Estimated by a model fitted to DFT

We ran estimated r2SCAN+rVV10 on ZrGe2(010)/Ag2F(10-10) and found that its work of separation is 2.4 J/m².
We ran estimated r2SCAN+rVV10 on Nb2B3(010)/Mg2Ge(110) (remark: this method failed a lab check: work of separation) and found that its work of separation is 2.5 J/m².
When P6/mmm LaGa2(10-12) on Pmn21 WTe2(001) is calculated with estimated r2SCAN+rVV10, the work of separation is 1 J/m².
We ran estimated r2SCAN+rVV10 on Ru4Si3(001)/OsAl2(001) (remark: this method failed a lab check: work of separation) and found that its work of separation is 3.3 J/m².
We ran estimated r2SCAN+rVV10 on MgPd(110)/LaRu2(110) and found that its work of separation is 2.6 J/m².
We ran estimated r2SCAN+rVV10 on 4H SiC(10-10)/ThSiO4(110) and found that its work of separation is 1.7 J/m².
When NiGe(001)/Th(100) is calculated with estimated r2SCAN+rVV10, the work of separation is 3.3 J/m².
We ran estimated r2SCAN+rVV10 on P63/mmc Ti(0001) on I-4 Ni3P(110) and found that its work of separation is 4.3 J/m².
We ran estimated r2SCAN+rVV10 on Pm-3m TaIr3(100) on Pnma Cr3C2(001) and found that its work of separation is 6.2 J/m².
When WN(10-12)/NbIr3(100) is calculated with estimated r2SCAN+rVV10, the work of separation is 6.4 J/m².
We ran estimated r2SCAN+rVV10 on Zr3Si(100)/Na2PtO2(011) (remark: this method failed a lab check: work of separation) and found that its work of separation is 1.5 J/m².
We ran estimated r2SCAN+rVV10 on Zr2Ni(101)/CoSn(10-10) and found that its work of separation is 3.4 J/m².
When YPt3(110)/NbSb2(001) is calculated with estimated r2SCAN+rVV10, the work of separation is 3.8 J/m².
When Fe(100)/RhSi(110) is calculated with estimated r2SCAN+rVV10, the work of separation is 3.8 J/m².
When Ti(0001)/TaSi2(0001) is calculated with estimated r2SCAN+rVV10, the work of separation is 4.8 J/m².
When YbHg(111)/cubic CdSe(100) is calculated with estimated r2SCAN+rVV10 (remark: this method failed a lab check: work of separation), the work of separation is 1.8 J/m².
We ran estimated r2SCAN+rVV10 on Pd5B2(100)/ZrRh3(111) and found that its work of separation is 4.3 J/m².
When RuB2(001)/XeF2(101) is calculated with estimated r2SCAN+rVV10 (remark: this method failed a lab check: work of separation), the work of separation is 2.6 J/m².
We ran estimated r2SCAN+rVV10 on NbTe2(20-1)/SrN2O6(111) (remark: this method failed a lab check: work of separation) and found that its work of separation is 0.2 J/m².
When Cd(0001)/Sc5Si3(0001) is calculated with estimated r2SCAN+rVV10, the work of separation is 2 J/m².
We ran estimated r2SCAN+rVV10 on Ce(001) on Ta-ended TaN(0001) (tungsten carbide structure) (remark: this method has passed no lab check, and failed one on pairs that react) and found that its work of separation is 3.5 J/m².
When CdBr2(0001)/Ca2SnO4(101) is calculated with estimated r2SCAN+rVV10, the work of separation is 0.3 J/m².
We ran estimated r2SCAN+rVV10 on LiTl(110)/MgV2O6(001) (remark: this method failed a lab check: work of separation) and found that its work of separation is 0.9 J/m².
When TiC(110) (rock salt structure) with a Cu3Au(111) overlayer is calculated with estimated r2SCAN+rVV10 (remark: this method has passed no lab check, and failed one on pairs that react), the work of separation is 3.6 J/m².
We ran estimated r2SCAN+rVV10 on CsAu(110)/tetragonal ZrO2(001) and found that its work of separation is 0.5 J/m².
When NdZn(111)/Sn(101) is calculated with estimated r2SCAN+rVV10, the work of separation is 2.1 J/m².
We ran estimated r2SCAN+rVV10 on P63/mmc V2GaC(0001) on P63/mmc NiSb(0001) and found that its work of separation is 4.1 J/m².
When ZnV2O6(001)/BeAl2O4(100) is calculated with estimated r2SCAN+rVV10, the work of separation is 2.3 J/m².
When FePd(001)/NaCl(100) is calculated with estimated r2SCAN+rVV10 (remark: this method failed a lab check: work of separation), the work of separation is 0.9 J/m².
When Fm-3m CaSe(100) on R-3 Ba2BiSbO6(01-12) is calculated with estimated r2SCAN+rVV10, the work of separation is 0.7 J/m².
We ran estimated r2SCAN+rVV10 on ScSe(100)/Ta(110) and found that its work of separation is 2.3 J/m².
We ran estimated r2SCAN+rVV10 on Fm-3m TiC(100) on P63mc KSnAs(10-10) (remark: this method failed a lab check: work of separation) and found that its work of separation is 0.8 J/m².